A fitted model's guesses for known or invented materials (not simulated directly)

[ML-r2SCAN] RbLiCdAs2O7(110) surface (Pmc2_1), from the bulk band edges: VBM depth below vacuum = 6.93 eV
[ML-r2SCAN+rVV10 with HSE06 band edges] Pnma SrRuO3(100) on I-42d AgInS2(101) (remark: this method failed a lab check): Ec − EF at the interface = 0.30 eV
[ML-r2SCAN+rVV10 with HSE06 band edges] film of Bi(0001) on TiO2-terminated cubic perovskite-structured SrTiO3(001): Ec − EF at the interface = 0.77 eV
[ML-r2SCAN+rVV10] 1L-SnO/VN(100) interface: unrelaxed work of separation W_sep = 0.56 J m-2
[ML-r2SCAN] ZnCuO2 (C2/m): Tr(κL)/3 of the isotopically pure material at room temperature (BTE, r2SCAN functional) = 13.1 W m⁻¹ K⁻¹
[ML-r2SCAN] GaB26As27 (C2), 300 K: monoisotopic lattice thermal conductivity = 143 W m⁻¹ K⁻¹
[ML-HSE06+D3] Cd5Ti(OH)Se5Br (Cm): estimated energy gap = 2.04 eV
[ML-r2SCAN+rVV10] Rb2ReI2Cl4 (I4/mmm): formation energy from the elements = -1.37 eV atom⁻¹
[ML-HSE06] MgZn5Te5Se (P2/m), tellurium vacancy (V_Te) (remark: further charges may be stable): E(+/0) - E_VBM = 0.94 eV
[ML-HSE06] MgNiP2O7(10-2) surface (P-1), from the bulk band edges: VBM depth below vacuum = 8.86 eV
[ML-r2SCAN] BaCa2MgF8 (P-1): effective mass of holes = 8.5 m₀
[ML-HSE06+SOC] CdS/In0.6875Ga0.3125As0.5P0.5 interface, coherently strained to (110)-oriented InP (remark: this method failed a lab check): conduction band offset (In0.6875Ga0.3125As0.5P0.5 relative to CdS) = 0.04 eV
[ML-r2SCAN+rVV10] amorphous Si57Mg33Ca10 oxide (remark: a learned potential made the glass): mass density = 2.68 g cm⁻³
[ML-HSE06+SOC] In0.1875Al0.25Ga0.5625As/In0.1875Al0.8125As0.4375P0.5625 interface, coherently strained to (001)-oriented InP (remark: this method failed a lab check): conduction band offset (In0.1875Al0.8125As0.4375P0.5625 relative to In0.1875Al0.25Ga0.5625As) = 0.16 eV
[ML-r2SCAN] TiIr3/Si(111): specific interface energy γi = -0.17 J m-2
[ML-r2SCAN+rVV10] two-layer OsCu2S4 (remark: this method failed a lab check): W_sep = 0.382 J m-2
[ML-r2SCAN] Cs8K2Rb3In3Sb8 (Pnma): ε∞ (r2SCAN) = 6.25
[ML-r2SCAN] LaPd2ZnSb(100) surface (P4/nmm): specific surface energy = 1.02 J m-2
[ML-r2SCAN] Zr3Os3GeP2(20-21) surface (P-62m): work function = 4.16 eV
[ML-r2SCAN] Sc3AuMg2 (P4/mmm): incompressibility = 66 GPa
[ML-r2SCAN+rVV10 with HSE06 band edges] KYS2(10-14) covered by AlAs(110): valence band offset (AlAs relative to KYS2) = 1.20 eV
[ML-HSE06] amorphous Si42La35Al23 oxide (remark: a learned potential made the glass): estimated gap with tail states = 5.68 eV
[ML-r2SCAN] CaMgSn5 (Cmmm), (010) surface: work function = 4.05 eV
[ML-r2SCAN with HSE06's shift] amorphous Nb20.4Ga11.5O68.2 (remark: a learned potential made the glass; this method failed a lab check): estimated E_Tauc = 4.34 eV